The following values are all machine-learning estimates of the named functional's results, rather than calculations or measurements. Some random noise has been added.

For an extra Pd atom between lattice sites at the amorphous Ta0.8Zr0.2O2.4/SiGe3(001) interface (remark: an idealized interface; a learned potential made the glass), the segregation energy (minimum dopant energy over interface sites minus its energy within the semiconductor) expected from ML-predicted r2SCAN is 0.0 eV.
The value we adopt for the ML-predicted HSE06 neutral-state binding energy of Ni on the Zn sublattice in the first coordination shell of P on the O sublattice in ZnO is about 2.8 eV.
With ML-predicted HSE06, the binding energy (neutral pair relative to its separate neutral parts, positive if bound) for the nearest-neighbour pair of the Nb interstitial and In substituting for Ge in quartz-type GeO2 is 5.6 eV.
Q: What is the ML-predicted HSE06 capture energy (drop in energy on adding one neutral interstitial to the neutral cluster) for the Sb3V cluster in Ge with the H interstitial attached? A: 2.25 eV.
For the complex binding energy (sum of the two neutral formation energies minus that of the neutral pair) of Pt occupying one Mg site paired with a vacancy left by a missing Mg atom at nearest-neighbour distance in rock-salt MgO, ML-predicted HSE06 yields about 4.11 eV.
